# ML estimates for real and hypothetical materials

When the point defect Pm(Na) in Na3O3Sb (#217) (in the growth limit that most favours this defect) is calculated with ML-r²SCAN with HSE06 band edges (remark: further charges may be stable), the defect formation energy at the valence band maximum (q = 0) is 2.99 eV.
We ran ML-r2SCAN on FeHfP2 (#129) and found that its formation energy with SOC is -0.83 eV atom⁻¹.